Estimated by a model fitted to DFT

formula, functional, remark, work of separation [J/m^2]
pyrite-type PtAs2 (100) grown on tetragonal AgIn5Se8 (001), ML-estimated r2SCAN+rVV10, -, 0.6
body-centered cubic Li (100) grown on NaCl-type KI (100), ML-estimated r2SCAN+rVV10, this method failed a lab check: work of separation, 0.2